Surrogate-model predictions

When Co (0001) bonded to BaF2 (111) is calculated with ML-predicted r2SCAN+rVV10 (remark: this method failed a lab check: a work of adhesion's change between two substrates), the ideal work of separation (W_sep) is 0.51 J m⁻².

When TaN (10-10) [P-62m] covered by C15 YPt2 (110) is calculated with ML-predicted r2SCAN+rVV10, the separation work is 3.6 J m⁻².

We ran ML-predicted r2SCAN+rVV10 on half-Heusler YNiSb (110) covered by cubic YZn (110) (remark: this method failed a lab check: work of separation) and found that its separation work is 2.23 J m⁻².

When P63/mmc TaS2(0001) on F-43m CuCl(100) is calculated with ML-predicted r2SCAN+rVV10 (remark: this method failed a lab check: work of separation), the separation work is 0.66 J m⁻².

When body-centered tetragonal In (001) covered by cubic LaPb3 (100) is calculated with ML-predicted r2SCAN+rVV10, the separation work is 1.21 J m⁻².

We ran ML-predicted r2SCAN+rVV10 on I-4 Zr3Te(110) on P4/mmm MnPd(101) and found that its separation work is 3.74 J m⁻².

When Fm-3m LaMg3(111) on R-3m Sr3P2O8(0001) is calculated with ML-predicted r2SCAN+rVV10 (remark: this method failed a lab check: work of separation), the separation work is 1.03 J m⁻².

When tetragonal BaSrTi2O6 (110) [perovskite (100)] covered by tetragonal TiAl3 (001) is calculated with ML-predicted r2SCAN+rVV10 (remark: this method failed a lab check: work of separation), the separation work is 2.64 J m⁻².

We ran ML-predicted r2SCAN+rVV10 on cubic C (100) covered by cubic Ba2MgWO6 (100) and found that its separation work is 3.05 J m⁻².

When Pnma GaO2H(100) on Aea2 Si2CN4(100) is calculated with ML-predicted r2SCAN+rVV10, the separation work is 1.37 J m⁻².

When TiO2 (101) [I4_1/amd] covered by tetragonal BaMoO4 (101) is calculated with ML-predicted r2SCAN+rVV10, the separation work is 0.9 J m⁻².

We ran ML-predicted r2SCAN+rVV10 on monoclinic ZrS3 (001) covered by tetragonal BaMoO4 (101) and found that its separation work is 0.3 J m⁻².